Rough figures, taken from calculations and perturbed at random.

Checked the approximate r²SCAN+rVV10 work of separation without relaxation for the Y(0001)–ML WSe2 interface and got about 2.1 J/m².
The value we adopt for the approximate r²SCAN+rVV10 work of separation without relaxation of the Ag(110)–ML MoTe2 interface is about 0.5 J/m².
Q: What is the approximate r²SCAN+rVV10 work of separation without relaxation for the TiN(100)–ML MoSSe (Se side down) interface? A: 0.8 J/m².
At the approximate r2SCAN level, the ideal work of separation with unrelaxed surfaces for the W3Zr–HfO2 interface (remark: a learned potential made the glass) is 2.44 J/m².
At the approximate r2SCAN level, the ideal work of separation with unrelaxed surfaces for the CaIn–ZrO2 interface (remark: a learned potential made the glass) is 2.61 J/m².
In the case of BiSi on amorphous ZrO2 (remark: a learned potential made the glass), the ideal work of separation with unrelaxed surfaces from approximate r2SCAN is about 1.13 J/m².
Going by approximate r²SCAN+rVV10, the work of separation without relaxation for the PdBi2–ML PbI2 interface should be 0.13 J/m².
For the Zn3Os–SiO2 interface (remark: a learned potential made the glass), the approximate r2SCAN ideal work of separation with unrelaxed surfaces is 0.45 J/m².
Applied to the largely disordered NiTa–HfO2 interface, with 4.5 O/nm² at the interface (remark: a learned potential made the glass), approximate r2SCAN gives the ideal work of separation with unrelaxed surfaces as about 3.35 J/m².
For the AgZn–Al2O3 interface (remark: a learned potential made the glass), the approximate r2SCAN ideal work of separation with unrelaxed surfaces is 0.5 J/m².
Result for the Rh(100)–ML MoS2 interface, approximate r²SCAN+rVV10 level, work of separation without relaxation: about 1.92 J/m².
Property: ideal work of separation with unrelaxed surfaces; system: the crystalline Zr–HfO2 interface, with 7 O/nm² at the interface (remark: a learned potential made the glass); approximate r2SCAN value: about 3.12 J/m².
The short answer is that the approximate r²SCAN+rVV10 work of separation without relaxation for the Ta(110)–ML Bi2Se3 interface (remark: the sheet didn't stay whole) is 5.42 J/m².
